Formula  Space group  System  Functional  Remark  Result
Cu₂HgSiTe₃Se  Cm, #8  Te-site vacancy  ML-HSE06  further charges may be stable  charge-state transition level (0/1-) referenced to the VBM 0.60 eV
AlO(OH)  Pmn21  at 300 K  ML-r²SCAN  -  phonon thermal conductivity of the isotopically pure crystal 31.0 W m⁻¹ K⁻¹
Y₄S₂Si₅  P2/m, #10  -  ML-r²SCAN  -  modulus of rigidity 56 GPa
monolayer antimonene/Ni(100)  -  -  ML-r²SCAN+rVV10  -  work per unit area to rigidly separate the interface 1.97 J/m²